Machine-learning estimates, not calculations

ML-estimated r²SCAN+rVV10 predicts that cubic NdMg<sub>2</sub>(111)/orthorhombic Nb<sub>3</sub>B<sub>4</sub>(001) has a work of separation of 2.9 J m-2.
ML-estimated r²SCAN+rVV10 gives cubic Cu<sub>3</sub>TaSe<sub>4</sub>(110)/monoclinic ZrMo<sub>2</sub>O<sub>8</sub>(001) a work of separation of 0.5 J m-2.
ML-estimated r²SCAN+rVV10 predicts that cubic Cu(111)/cubic LuIr<sub>2</sub>(111) has a work of separation of 3.5 J m-2.
ML-estimated r²SCAN+rVV10 predicts that hexagonal Zn(0001)/cubic KTaO<sub>3</sub>(110) (remark: this method failed a lab check: work of separation) has a work of separation of 0.7 J m-2.
ML-estimated r²SCAN+rVV10 predicts that rhombohedral Sr<sub>2</sub>NI(11-20)/rhombohedral SbI<sub>3</sub>(10-11) has a work of separation of 0.7 J m-2.
ML-estimated r²SCAN+rVV10 gives the interface between CoAl(110) and cubic perovskite-structured KTaO<sub>3</sub>(110) (remark: this method failed a lab check: a work of adhesion's change between two substrates) a work of separation of 1.1 J m-2.
ML-estimated r²SCAN+rVV10 gives tetragonal Hf<sub>2</sub>Ge(101)/tetragonal MgGeAs<sub>2</sub>(110) (remark: this method failed a lab check: work of separation) a work of separation of 1.8 J m-2.
ML-estimated r²SCAN+rVV10 gives cubic PtIn<sub>2</sub>(110)/orthorhombic Ag<sub>3</sub>PS<sub>4</sub>(010) (remark: this method failed a lab check: work of separation) a work of separation of 0.9 J m-2.
ML-estimated r²SCAN+rVV10 gives tetragonal Zr<sub>5</sub>Te<sub>4</sub>(100)/cubic Ca(110) a work of separation of 1.1 J m-2.
ML-estimated r²SCAN+rVV10 gives P4/nmm PaAs2(001) on F-43m AlSb(100) (remark: this method failed a lab check: work of separation) a work of separation of 0.8 J m-2.
ML-estimated r²SCAN+rVV10 predicts that cubic LiTl(100)/cubic GaAs(110) (remark: this method failed a lab check: work of separation) has a work of separation of 1.2 J m-2.
ML-estimated r²SCAN+rVV10 predicts that monoclinic NbSe<sub>3</sub>(10-1)/W(100) (Im-3m) has a work of separation of 2.5 J m-2.
ML-estimated r²SCAN+rVV10 predicts that orthorhombic Pt<sub>3</sub>Ge<sub>2</sub>(100)/rhombohedral Bi<sub>3</sub>Se<sub>4</sub>(0001) has a work of separation of 1.5 J m-2.
ML-estimated r²SCAN+rVV10 gives the interface between Sb(0001) and In<sub>2</sub>O<sub>3</sub>(11−20) (corundum type) (remark: this method failed a lab check: a work of adhesion's change between two substrates) a work of separation of 0.5 J m-2.
ML-estimated r²SCAN+rVV10 predicts that C2/m NbTe2(20-1) on Pm-3m Fe4N(111) has a work of separation of 1.8 J m-2.
ML-estimated r²SCAN+rVV10 gives F-43m BeTe(100) on Pm-3m RbGeI3(110) a work of separation of 0.3 J m-2.
ML-estimated r²SCAN+rVV10 gives rhombohedral HgIn(11-20)/cubic Al(111) a work of separation of 1.2 J m-2.
ML-estimated r²SCAN+rVV10 predicts that cubic TbN(100)/cubic Sc<sub>2</sub>O<sub>3</sub>(100) has a work of separation of 1.5 J m-2.
ML-estimated r²SCAN+rVV10 gives R-3m LiPb(11-20) on I4/mmm Pt2Si(100) a work of separation of 1.9 J m-2.
ML-estimated r²SCAN+rVV10 predicts that Cmcm NbB(010) grown on R-3 BaSnF6(11-20) (remark: this method failed a lab check: work of separation) has a work of separation of 2.7 J m-2.
ML-estimated r²SCAN+rVV10 gives cubic ScF<sub>3</sub>(100)/tetragonal BaO<sub>2</sub>(001) a work of separation of 0.4 J m-2.
ML-estimated r²SCAN+rVV10 predicts that tetragonal NbPd<sub>3</sub>(112)/orthorhombic Si<sub>2</sub>N<sub>2</sub>O(100) (remark: this method failed a lab check: work of separation) has a work of separation of 3.2 J m-2.
ML-estimated r²SCAN+rVV10 gives hexagonal Ru(10-10)/trigonal AgScSe<sub>2</sub>(10-10) (remark: this method failed a lab check: work of separation) a work of separation of 2.3 J m-2.
ML-estimated r²SCAN+rVV10 gives hexagonal Hf(10-11)/orthorhombic TcP<sub>3</sub>(100) (remark: this method failed a lab check: work of separation) a work of separation of 3.9 J m-2.